| compound | symmetry | system | functional | remark | result |
|---|---|---|---|---|---|
| amorphous Li77In13Ga10 oxide | - | - | ML-r2SCAN with HSE06's shift | a learned potential made the glass; this method failed a lab check | predicted E_Tauc 3.61 eV |
| Ag2Mg2O8Te3(001) | Cm | - | ML-GGA-PBEsol | - | surface energy 0.38 J m⁻² |
| AcBO5Si | P3121 | - | ML-HSE | without LO-TO splitting | highest-frequency Γ mode without LO–TO splitting 1153 cm-1 |
| Al10Ba3O20Ti | C2/m | - | ML-r2SCAN and HSE06 | - | total (electronic + ionic) dielectric constant 11.8 |
| VRh/CdZnTe2 (001) Schottky contact | - | - | ML-r2SCAN with HSE06 band edges | this method failed a lab check | n-type Schottky barrier 0.83 eV |
| amorphous Zr67Co10Mo14Al9 | - | - | ML-r²SCAN | a learned potential made the glass | mass density 6.84 g/cm^3 |
| stack with a mixed oxide of polonium (75%) and uranium (25%) between amorphous SiO2 and amorphous HfO2 | - | - | ML-r²SCAN | a learned potential made the glass; this method failed a lab check; the HfO2 is largely crystalline | gate threshold voltage shift -0.789 V |
| P-3m1 SrMg2Bi2(10-11) on Pmn21 Cu2HgSiS4(010), fit 2 | - | - | ML-r2SCAN+rVV10 | this method failed a lab check | work of separation W_sep 0.50 J m⁻² |
| GaGeIr | P63/mmc | - | ML-r²SCAN | - | elastic shear modulus 40.6 GPa |
| Ba2FeLuO6 | Fm-3m | - | ML-r2SCAN+U | without LO-TO splitting | highest-frequency Γ mode without LO–TO splitting 688 cm-1 |
| B2C14Ca(221) | Cmm2 | from the bulk band edges | ML-HSE | - | E_vac − E_VBM 4.79 eV |
| amorphous Ge0.32Si0.18Te0.5 | - | - | ML-r2SCAN+D3 | a learned potential made the glass | formation energy E_f 0.08 eV atom⁻¹ |
| H15NO16 | P21 | - | ML-r2SCAN+rVV10 | - | CBM effective mass 17.1 m_e |
| I4/mcm AgAuF4 (110) grown on Fm-3m CaF2 (110), coincidence cell 2 | - | - | ML-r2SCAN+rVV10 | this method failed a lab check | work of separation W_sep 0.59 J m⁻² |
| F4FeHK2 | Cmme | - | ML-r²SCAN | - | effective mass of a hole (m*h) 19.8 m_e |
| Cs3Mg2H7 | I4/mmm | - | ML-HSE | - | predicted band gap 3.92 eV |
| O4Sn2Sr | I41/a | - | ML-r²SCAN | - | elastic shear modulus 22.8 GPa |
| GePtSr2 | Cmcm | neutral strontium vacancy (VSr), Sr-rich | ML-r²SCAN | - | ΔEf 1.97 eV |
| stack with a mixed oxide of dysprosium (50%) and molybdenum (50%) between amorphous SiO2 and amorphous HfO2 | - | - | ML-r²SCAN | a learned potential made the glass; this method failed a lab check; the HfO2 is largely crystalline | gate threshold voltage shift -0.237 V |
| film of amorphous Y2Zr2O7 on monolayer MoS2 | - | - | ML-r2SCAN with hybrid band edges | a learned potential made the glass; this method failed a lab check | conduction band offset (Y2Zr2O7 relative to MoS2) 2.91 eV |
| Y3Co6Ge5 | Immm | neutral Co vacancy, Co-rich | ML-r²SCAN | - | ΔEf 0.48 eV |
| I4/mcm Hf2Ge (211) grown on P4/nbm BaSc2Te4 (100) | - | - | ML-r2SCAN+rVV10 | this method failed a lab check | work of separation W_sep 1.26 J m⁻² |
| KPb2Br5 | P21/c | - | ML-HSE | - | predicted band gap 3.98 eV |
| amorphous As0.47Sb0.15Te0.38 | - | - | ML-r2SCAN+rVV10 | a learned potential made the glass | ΔEf 0.10 eV atom⁻¹ |